According to ML-DFT-r2SCAN, BaRu2AlB2 [Cmmm, no. 65] has a density of states at the Fermi energy of 0.383 per eV per atom. At the ML-DFT-r2SCAN level, Sc3Ta2WC6 [C2/m, no. 12] shows a density of states at the Fermi energy of 0.195 per eV per atom. According to ML-DFT-r2SCAN, Ta4Pt5Zn [P4/mmm] has a density of states at the Fermi energy of 0.410 per eV per atom. According to ML-DFT-r2SCAN, NaLi6Te4 [R-3m, no. 166] has a density of states at the Fermi energy of 0.275 per eV per atom. At the ML-DFT-r2SCAN level, La6Mn2S [C2/m] shows a density of states at the Fermi energy of 0.88 per eV per atom. At the ML-DFT-r2SCAN level, Mg3Pd2PtGa3 [P-62m] shows a density of states at the Fermi energy of 0.306 per eV per atom. According to ML-DFT-r2SCAN, La3MoNi [C2/m, no. 12] has a density of states at the Fermi energy of 0.91 per eV per atom. According to ML-DFT-r2SCAN, Hf6Ti3O [Cmc2_1, no. 36] has a density of states at the Fermi energy of 0.598 per eV per atom. At the ML-DFT-r2SCAN level, Y3Fe7Ni2 [R-3m, no. 166] shows a density of states at the Fermi energy of 0.697 per eV per atom. According to ML-DFT-r2SCAN, Sc9ZnIn6Au2 [P4/mmm, no. 123] has a density of states at the Fermi energy of 0.563 per eV per atom. According to ML-DFT-r2SCAN, Hf2TiTe3 [P-6m2, no. 187] has a density of states at the Fermi energy of 0.192 per eV per atom. At the ML-DFT-r2SCAN level, Sc4Nb3AgPt5 [Pmc2_1, no. 26] shows a density of states at the Fermi energy of 0.612 per eV per atom.